Output of a DFT surrogate for materials that may not exist (not calculations):

Task: estimate the ML-r2SCAN+rVV10 result for Ca2SnTe3 in Immm.
Answer: effective mass of holes 0.296 m₀